Formula & Symmetry & Theory & Maximum local magnetic moment [μB] \\
\hline
Pb2CrReO6 & Fm-3m & ML-r²SCAN & 2.38 \\
NiSiB2O6 & P1 & ML-r2SCAN+U & 1.71 \\